Estimates, from a fitted model

For each compound: ML-estimated lattice constant a [Å]; ML-estimated enthalpy of formation [eV/at.]; ML-estimated melting point [K]; ML-estimated characteristic Debye temperature [K]; ML-estimated Knoop hardness [GPa]
La<sub>2</sub>Re<sub>3</sub>Si<sub>5</sub> [P4/mnc], 10.84 -0.61 2100 344 9.2
AsN5 [F-43m], 8.52 0.72 360 241 1.86
Ti<sub>4</sub>RuO<sub>3</sub> [P6<sub>3</sub>/mmc], 4.593 -2.1 2100 524 8.2
GdCuSb<sub>2</sub> [P4/nmm], 4.257 -0.72 1400 213 2.33
MnMo<sub>2</sub>P<sub>3</sub>O<sub>12</sub> [R-3c], 8.76 -2.3 1300 479 8.0
Y<sub>3</sub>WCl<sub>3</sub>O<sub>6</sub> [P6<sub>3</sub>/m], 9.10 -3.1 1700 377 5.2
RbNaPdC2 [P-3m1], 4.942 -0.04 1100 226 2.75
SiAgRh<sub>2</sub> [Fm-3m], 5.603 -0.48 1600 333 5.3
GdAl<sub>2</sub>Cu<sub>2</sub> [I4/mmm], 4.157 -0.43 1400 333 4.48
AuEuPt [P-62m], 5.861 -0.8 1600 172 2.91
Cu<sub>2</sub>ZnSn<sub>0.54</sub>Ge<sub>0.46</sub>Se<sub>4</sub> [I-4], 5.673 -0.47 1100 253 2.66
Se7GeSb4 [P-3m1], 4.005 -0.26 870 203 0.99
SmBi<sub>2</sub>Se<sub>3</sub> [P-3m1], 4.315 -0.9 1200 171 1.26
CaPt<sub>12</sub> [I4/mmm], 8.10 -0.14 2000 245 1.83
BeAg2Se4Sn [I-4, #82], 5.904 -0.42 1100 201 2.22
Ca<sub>3</sub>Ga<sub>2</sub>Zr<sub>3</sub>O<sub>12</sub> [Ia-3d], 12.30 -3.3 2200 581 12.3